Estimates, from a fitted model

# ML-estimated shear modulus [GPa]; ML-estimated formation enthalpy [eV/atom]; ML-estimated bulk modulus [gigapascals]; ML-estimated linear thermal expansion coefficient [ppm/°C]
ZrCaCsF$_{7}$: 20.7 -3.92 36.3 18.2
Ba$_{0.92}$Sn$_{1.3}$Sb$_{10.7}$Pd$_{4}$: 31.7 -0.43 73 14.0
CeV2Pd: 31.6 -0.27 100 10.1
Ba$_{0.97}$Ti$_{0.03}$: 5.5 0.01 9.4 20.7
Co$_{3}$HfDy$_{3}$O$_{11}$: 99 -2.83 197 8.2
ZnMg$_{4}$BaGe$_{3}$: 40.6 -0.43 50 16.0
Sb6O (R-3m): 21.8 -0.27 43.8 14.9
Os$_{0.6}$Ru$_{0.4}$: 249 -0.03 376 5.4
Dy$_{2}$CaAl$_{1.96}$Sc$_{0.04}$O$_{7}$: 109 -3.68 185 8.8
AlTi2O: 88 -1.62 155 10.3
Fe0.87Co0.13Pd: 67 -0.13 172 13.8
Cu$_{2}$Ta: 80 -0.01 180 10.5
Be$_{0.005}$Al$_{0.995}$HO$_{2}$: 129 -2.61 151 9.0
Hf$_{0.3}$N$_{0.7}$C$_{0.982}$: 41.1 -0.30 69 6.8
Hf$_{3}$Si$_{0.96}$As$_{0.04}$C$_{2}$: 132 -0.99 193 7.8
IrRh$_{2}$B$_{2}$: 93 -0.32 268 9.1
Mn$_{2}$O: 63 -1.16 117 15.6
BDy3In: 40.3 -0.46 68 9.2
Fe2VAs4: 72 -0.32 105 13.3
PrBTeO$_{6}$: 57 -2.47 131 7.0
Gd2Re2Si2C: 76 -0.64 156 8.2
ZnNb$_{2}$KSb$_{2}$: 32.7 -0.40 56 16.2
Mo5SiB1.9C0.1 (I4/mcm): 149 -0.41 278 7.4
Rb$_{0.75}$Tl$_{0.25}$HS: 5.9 -0.70 12.6 28.4